# Values estimated by a neural network for materials that may not exist

We ran ML-r²SCAN on tin deposited on CdZnTe2(001) and found that its specific interfacial energy is 0.37 J m⁻².
When Sr24Sn3SiO32 (Pm-3m) is calculated with ML-r²SCAN, the isotope-pure κ_ph at T = 300 K, averaged over directions (BTE, r2SCAN) is 3.11 W/m-K.